Machine-learning estimates, not calculations

estimated DFT-HSE06 predicts that the complex formed by a Na interstitial and an Al-on-Zr substitution (Na_i–Al_Zr) in monoclinic zirconia (space group P21/c) has an E_bind (EF at the CBM, > 0 is attractive) of 0.81 eV.
surrogate DFT-HSE06 gives the complex formed by a H interstitial and a Ti-on-Hf substitution (H_i–Ti_Hf) in monoclinic hafnium oxide an E_bind (neutral defects, > 0 is attractive) of 2.28 eV.
ML-predicted DFT-HSE06 predicts that Mg on B's site next to W on B's site in BN (space group F-43m) has an E_bind (EF at the VBM, > 0 is attractive) of 1.54 eV.
surrogate DFT-HSE06 gives the complex formed by a Sb-on-Ga substitution and a B-on-Ga substitution (SbGa–BGa) in gallium nitride an E_bind ((B_Ga–Sb_Ga)[0] formed from B_Ga[0] + Sb_Ga[+2] + 2 e⁻, > 0 is attractive) of 0.23 eV.
ML-estimated DFT-HSE06 predicts that the complex formed by a Se-on-C substitution and a Cl-on-Si substitution (SeC–ClSi) in 4H-silicon carbide (space group P63mc) has an E_bind ((Cl_Si–Se_C)[−1] formed from Cl_Si[−1] + Se_C[0], > 0 is attractive) of 2.96 eV.
ML-predicted DFT-HSE06 gives the complex formed by Si on a lattice site and Ga on a lattice site (SiC–GaC) in carbon (space group Fd-3m) an E_bind ((Ga_C–Si_C)[−1] formed from Ga_C[−1] + Si_C[0], > 0 is attractive) of -2.82 eV.
ML-estimated DFT-HSE06 gives the complex formed by a F interstitial and a Cu interstitial (F_i–Cu_i) in silicon an E_bind ((Cu_i–F_i)[+2] formed from Cu_i[+1] + F_i[+1], > 0 is attractive) of -0.2 eV.
estimated DFT-HSE06 gives Sn on Si's site next to interstitial C in α-quartz SiO2 (space group P3221) an E_bind ((Sn_Si–C_i)[+1] formed from Sn_Si[0] + C_i[+1], > 0 is attractive) of 0.59 eV.